Machine-learning estimates, not calculations

Within surrogate r2SCAN+rVV10, L12 Ni₃Si(110) deposited on tetragonal MoO₂(100) is found to have a work of separation of 2.12 J/m².
Within surrogate r2SCAN+rVV10, orthorhombic YGe₃(010) deposited on cubic SrTl(110) is found to have a work of separation of 1.68 J/m².
Within surrogate r2SCAN+rVV10, orthorhombic RuGa₂(001) deposited on tetragonal Sr₄As₂O(101) is found to have a work of separation of 1.45 J/m².
Within surrogate r2SCAN+rVV10, tetragonal BaNb₄O₆(100) deposited on cubic C(100) (remark: this method failed a lab check: work of separation) is found to have a work of separation of 4.6 J/m².
cubic ZnS(100) deposited on orthorhombic NaAlF₄(010) was studied in surrogate r2SCAN+rVV10, where its work of separation equals 0.49 J/m².
tetragonal Ir₃Si(110) deposited on orthorhombic Y₄C₅(100) was studied in surrogate r2SCAN+rVV10, where its work of separation equals 3.34 J/m².
Within surrogate r2SCAN+rVV10, hexagonal Mg(0001) deposited on orthorhombic MgGeN₂(010) (remark: this method failed a lab check: work of separation) is found to have a work of separation of 1.48 J/m².
Within surrogate r2SCAN+rVV10, P6/mmm LaCu2(0001) on P42/nmc HfO2(101) (remark: this method failed a lab check: work of separation) is found to have a work of separation of 1.36 J/m².
η′-Cu₆Sn₅(100) deposited on orthorhombic TiSi(001) was studied in surrogate r2SCAN+rVV10, where its work of separation equals 2.09 J/m².
Within surrogate r2SCAN+rVV10, face-centered cubic Ni(100) deposited on cubic Mo₃Ga(100) is found to have a work of separation of 5.12 J/m².
Within surrogate r2SCAN+rVV10, orthorhombic SrCaSi(100) deposited on trigonal SrMg₂Bi₂(10-11) is found to have a work of separation of 0.98 J/m².
Fm-3m PtIn2(111) on R-3m NiCl2(0001) was studied in surrogate r2SCAN+rVV10 (remark: this method failed a lab check: work of separation), where its work of separation equals 0.31 J/m².
Within surrogate r2SCAN+rVV10, α2-Ti₃Al(10-10) deposited on rhombohedral ZrCl₂(0001) (remark: this method failed a lab check: work of separation) is found to have a work of separation of 0.45 J/m².
cubic SnF₃(100) deposited on cubic SrZrO₃(100) was studied in surrogate r2SCAN+rVV10, where its work of separation equals 1.65 J/m².
HfSiO₄(101) (zircon type) with a RuAl(110) overlayer was studied in surrogate r2SCAN+rVV10 (remark: this method failed a lab check: a work of adhesion's change between two substrates), where its work of separation equals 1.36 J/m².
Within surrogate r2SCAN+rVV10, Au(001) on GeO2(101) (rutile structure) (remark: this method failed a lab check: a work of adhesion's change between two substrates) is found to have a work of separation of 0.89 J/m².